Estimated by a model fitted to DFT

ML-estimated r2SCAN+rVV10 predicts that the hexagonal BaAgP(0001)/trigonal praseodymium(III) oxide (0001) interface has a W$_{sep}$ of 0.39 J m⁻².